A fitted model's guesses for real and hypothetical materials (not calculations)

[ML-r2SCAN] non-crystalline Hf0.5Y0.5O1.006N0.496 (remark: a learned potential made the glass): dielectric constant κ (static) = 21.4
[ML-r2SCAN] non-crystalline 69.2TiO2–22.7SrO–8.1Ta2O5 (mol%) (remark: a learned potential made the glass): dielectric constant κ (static) = 23.5
[ML-r2SCAN] non-crystalline 40.3Al2O3–45MgO–14.7In2O3 (mol%) (remark: a learned potential made the glass): dielectric constant κ (static) = 10.2
[ML-r2SCAN] non-crystalline 71SnO2–13HfO2–9SiO2–7ZnO (mol%) (remark: a learned potential made the glass): dielectric constant κ (static) = 14.2
[ML-r2SCAN] amorphous Zn83Sn13W4 oxide (remark: a learned potential made the glass): dielectric constant κ (static) = 14.1
[ML-r2SCAN] amorphous Al52Si30Hf9Ti9 oxide (remark: a learned potential made the glass): dielectric constant κ (static) = 8.3
[ML-r2SCAN] amorphous Sr49Al27In24 oxide (remark: a learned potential made the glass): dielectric constant κ (static) = 12.4
[ML-r2SCAN] non-crystalline 52WO3–36HfO2–12MgO (mol%) (remark: a learned potential made the glass): dielectric constant κ (static) = 11.9
[ML-r2SCAN] non-crystalline Ti0.79B0.21O0.776N0.746 (remark: a learned potential made the glass): dielectric constant κ (static) = 28.5
[ML-r2SCAN] non-crystalline 48.5Y2O3–35.4ZrO2–10.8GeO2–5.4P2O5 (mol%) (remark: a learned potential made the glass): dielectric constant κ (static) = 17.8
[ML-r2SCAN] amorphous W41Sn26Ga18Mg15 oxide (remark: a learned potential made the glass): dielectric constant κ (static) = 11.1
[ML-r2SCAN] amorphous Ni54La46 oxide (remark: a learned potential made the glass): dielectric constant κ (static) = 19.9